tetragonal MgF2 (110)/orthorhombic MoO3 (100) / ML-r2SCAN+rVV10 (remark: this method failed a lab check) / work of separation 0.25 J/m²
TlKSb2S4 (Cm, No. 8) / ML-r2SCAN+rVV10 / electron effective mass 0.47 electron masses
Rb2SiSe2S (C2/m, No. 12), V_Se defect, at the defect's most favorable μ limit / ML-r2SCAN+rVV10 with HSE06 band edges (remark: further charges may be stable) / formation energy with Fermi level in mid gap 1.26 eV
CaCu4Hf2 (I4/mmm, No. 139) / ML-r2SCAN meta-GGA / shear modulus 40.3 GPa